Rough figures, taken from calculations and perturbed at random

Compound & Space group & Case & Theory & Remark & Fixed-charge binding energy (q = -3) [eV] \\
\hline
4H-SiC & P63mc & As on Si's site next to a vacancy of Si & approximate HSE06 & As_Si–v_Si can rearrange into a lower defect; v_Si(-4) may not be converged; v_Si can rearrange into a lower defect & 1.46 \\